Estimated by a model fitted to DFT

Q: What does ML-r²SCAN+rVV10 give for monoclinic Ba3P14(010) on top of rhombohedral MgCN2(01-12)?
A: The work of separation is 0.37 J/m².

Q: What does ML-r²SCAN+rVV10 give for tetragonal CrO2(100) on top of PbFCl-type LaSF(101) (remark: this method failed a lab check: work of separation)?
A: The work of separation is 0.93 J/m².